ML estimates for materials that may not exist (not calculations):

With ML-r2SCAN+rVV10 with HSE06 band edges, we obtain for a Fm-3m KCl (100)/R-3 La₄Ti₃O₁₂ (0001) junction a valence-band offset (KCl minus La₄Ti₃O₁₂) of -0.94 eV.
With ML-r2SCAN+rVV10 with HSE06 band edges, we obtain for F-43m ScPtSb(110) on R-3 CaMgC2O6(10-14) a valence-band offset (ScPtSb minus CaMgC₂O₆) of 4.84 eV.
With ML-r2SCAN+rVV10 with HSE06 band edges, we obtain for P63/mmc MnTe(0001) on R-3m KErTe2(0001) (remark: 4f levels left out) a valence-band offset (MnTe minus KErTe₂) of -1.20 eV.
With ML-r2SCAN+rVV10 with HSE06 band edges, we obtain for I4/m Ga2Te5(100) on P63mc InN(10-10) a valence-band offset (Ga₂Te₅ minus InN) of 0.69 eV.
With ML-r2SCAN+rVV10 with HSE06 band edges, we obtain for a Fm-3m Mg₂Sn (111)/P3₂21 SiO₂ (01-11) junction a valence-band offset (Mg₂Sn minus SiO₂) of 5.48 eV.
With ML-r2SCAN+rVV10 with HSE06 band edges, we obtain for a F-43m InP (110)/P-6m2 GaSe (0001) junction a valence-band offset (InP minus GaSe) of 0.06 eV.
With ML-r2SCAN+rVV10 with HSE06 band edges, we obtain for a Pm-3m PbTiO₃ (110)/P4/nmm SnO (001) junction a valence-band offset (PbTiO₃ minus SnO) of -1.79 eV.
Calculations on a P4/nmm SnO (001)/R-3 CaPdF₆ (01-12) junction with ML-r2SCAN+rVV10 with HSE06 band edges yield a valence-band offset (SnO minus CaPdF₆) of 3.46 eV.
Calculations on a F-43m AlP (110)/Cmc2₁ Rb₂Se₃ (010) junction, lattice match 2 with ML-r2SCAN+rVV10 with HSE06 band edges yield a valence-band offset (AlP minus Rb₂Se₃) of -0.37 eV.
Calculations on an I4/mmm BaO₂ (001)/I-4 ZnGa₂S₄ (100) junction with ML-r2SCAN+rVV10 with HSE06 band edges yield a valence-band offset (BaO₂ minus ZnGa₂S₄) of 2.12 eV.
Calculations on a Fm-3m Xe (100)/P4₂/mnm GeO₂ (100) junction with ML-r2SCAN+rVV10 with HSE06 band edges yield a valence-band offset (Xe minus GeO₂) of 1.61 eV.
With ML-r2SCAN+rVV10 with HSE06 band edges, we obtain for an I4₁/amd TiO₂ (101)/R-3m RbLaO₂ (10-14) junction a valence-band offset (TiO₂ minus RbLaO₂) of -1.44 eV.